Surrogate-model predictions

compound & space group & case & functional & result \\
\hline
SiC & - & +1 state of Si-site La with an adjacent Si vacancy, 4H & estimated HSE06 & rate-limiting migration barrier 6.4 eV \\
ZrO2 & P42/nmc & interstitial Pd diffusion, tetragonal, charge +2 & estimated HSE06 & hopping barrier for long-range diffusion 2.11 eV \\